Estimates, from a fitted model

# ML-estimated band gap energy [eV]; ML-estimated α_L [10⁻⁶/K]
Sb0.02TePb0.98 is 0.31 20
Mg2Ga6Ag2WO14 is 3.46 6.8
Mg0.4Be0.6Te is 3.12 7.0
C0.7N0.3 (Fd-3m) is 4.42 9
K2Ba3Te4 is 2.85 22
MnSbIO2 (Pnma) is 2.58 15
ZnCoS3O8 (P63mc) is 3.77 14
H9DyN3Br2.85Cl0.15 (P21/m) is 4.75 27
AgGa0.5Lu0.5Te2 is 1.03 12
CTeS is 2.76 23
CaFe2S4 is 0.86 16
Cu0.0067Co0.6633S2 is 1.04 11
LuLiO2 is 6.21 12
SrS0.9Se0.1 is 4.08 14
Li2SiTeO6 is 5.12 13
Cs2MgGe2.25Sn0.75Se8 is 2.05 18
Ba1.98Pb0.02ScGaTe5 is 0.98 15
BiTe0.8S0.2Br is 0.70 21
RbLi2I2.85Cl0.15O9 is 4.30 33
Cd3SeO6 is 3.20 10
B2Ga6S3Se9 is 2.67 10
Sc8.8In0.2Se6O7.5 is 1.93 11
Pb3NiSb2O9 (Pm-3m) is 2.66 12
Be2Si0.92Ge0.08O4 is 8.07 5.2